Estimates, from a fitted model

Columns: ML-estimated thermal conductivity [W/(m K)]; ML-estimated Debye temperature Θ_D [K]
NdSbNi = 6.1 260
AsCl5 = 1.33 149
ZnFPbBiS3 = 0.72 216
Be2Si = 41.9 959
PrSeF = 2.62 312
Rb2KFeF5 = 1.27 273
LaLiSe2 = 1.71 242
Ca3GaSb3 = 1.48 246
Cu8Sn2TeSe4S6 = 1.61 254
KSi15 = 14.3 518
LiGaAs2 (space group P6/mmm, #191) = 2.86 297
Cs(GaS2)2 = 1.36 211
CoSbTe = 5.4 332
CoHgSe2O6 = 1.44 240
Sr4SbAsS = 1.02 244
EuBr3 = 1.14 149